ML-DFT (r2SCAN) gives Ti₆BiS₂ (P6̄2m, No. 189) a sunlight absorbed by an opaque piece of 40.6 %.
ML-DFT (r2SCAN) predicts that Ti4GeSi7 (I212121) has a sunlight absorbed by an opaque piece of 45.5 %.
ML-DFT (r2SCAN) gives Al₂MgZr₄ (Cmmm, No. 65) a sunlight absorbed by an opaque piece of 41.1 %.
ML-DFT (r2SCAN) gives Ru₂CoAu (P4/mmm, No. 123) a sunlight absorbed by an opaque piece of 24.6 %.
ML-r2SCAN+rVV10 predicts that Mg₂Sc₃CuSb₆ (P2₁/c, No. 14) has a sunlight absorbed by an opaque piece of 48.1 %.
ML-DFT (r2SCAN) predicts that TiNiZn₅ (P4/mmm, No. 123) has a sunlight absorbed by an opaque piece of 44.3 %.
ML-DFT (r2SCAN) predicts that Y₃Au₂Al₉ (Immm, No. 71) has a sunlight absorbed by an opaque piece of 39.6 %.
ML-DFT (r2SCAN) predicts that NiLaW₂ (Imm2, No. 44) has a sunlight absorbed by an opaque piece of 39.2 %.